Surrogate-model predictions

At the surrogate r2SCAN+rVV10 level, an orthorhombic Zr3AlN (001)/fluorite-type PtIn2 (111) stack shows an ideal work of separation (W_sep) of 2.2 J/m2.
At the surrogate r2SCAN+rVV10 level, a cubic Fe (110)/orthorhombic BaGeO3 (001) stack (remark: this method failed a lab check: work of separation) shows an ideal work of separation (W_sep) of 0.7 J/m2.
At the surrogate r2SCAN+rVV10 level, Re (0001) on a rock salt-structured NaF (001) substrate (remark: this method failed a lab check: a work of adhesion's change between two substrates) shows a separation work of 0.4 J/m2.
At the surrogate r2SCAN+rVV10 level, an α-Ta (110)/cubic antiperovskite Ca3PN (100) stack (remark: this method failed a lab check: work of separation) shows an ideal work of separation (W_sep) of 1.9 J/m2.
At the surrogate r2SCAN+rVV10 level, a cubic TmAu (110)/β-Ta2N (10-10) stack shows an ideal work of separation (W_sep) of 3 J/m2.
At the surrogate r2SCAN+rVV10 level, a hexagonal Dy (0001)/rhombohedral KLaTe2 (0001) stack (remark: this method failed a lab check: work of separation) shows an ideal work of separation (W_sep) of 0.6 J/m2.
At the surrogate r2SCAN+rVV10 level, a tetragonal SrNb4O6 (001)/tetragonal Pb2ZrTiO6 (110) [perovskite (100)] stack (remark: this method failed a lab check: work of separation) shows an ideal work of separation (W_sep) of 3 J/m2.
At the surrogate r2SCAN+rVV10 level, Rh (001) on a ζ-Fe2N-structured Mo2C (111) substrate (remark: this method has passed no lab check, and failed one on pairs that react) shows a separation work of 4.5 J/m2.